# Surrogate-model predictions

ML-r²SCAN gives a neutral Sc vacancy in ScAl7P8 in Cm (Sc-rich) a formation energy E_f of 6.1 eV.

ML-HSE06 + spin-orbit coupling gives the InAlSb (In fraction 0.0625)/InGaAs (In fraction 0.875) heterojunction, pseudomorphic on GaSb(001) (remark: this method failed a lab check) a conduction-band edge of In0.875Ga0.125As above that of In0.0625Al0.9375Sb of -1.4 eV.

ML-r²SCAN predicts that the (100) facet of Rh-Al compound RhAl2 in Fd-3m has a surface energy per unit area of 1.7 J/m^2.

ML-HSE06 + spin-orbit coupling gives the InGaAs (In fraction 0.4375)/In0.125Al0.125Ga0.75As0.875Sb0.125 heterojunction, pseudomorphic on Al0.625Ga0.375As(001) (remark: this method failed a lab check) a valence-band edge of In0.4375Ga0.5625As above that of In0.125Al0.125Ga0.75As0.875Sb0.125 of 0.0 eV.

ML-r²SCAN gives the (001) facet of radium bismuth oxide (Ra3Bi4O12) in Cmmm a WF of 4.7 eV.

ML-r2SCAN+rVV10 with HSE06 band edges gives the RuB2(110)/CsF(100) interface, lattice match 2 (remark: this method failed a lab check) an n-type barrier height of 4.7 eV.

ML-HSE gives the (101) facet of gadolinium hafnium sulfide (Gd2HfS5) in Pnma (from the bulk band edges) a VBM depth below vacuum of 5.8 eV.

ML-r2SCAN with HSE06 band edges gives a Te substitutional on Se in bismuth ruthenium selenide (BiRuSe) in P2_1/c (remark: further charges may be stable) a (0/-) charge transition level above the VBM of 1.0 eV.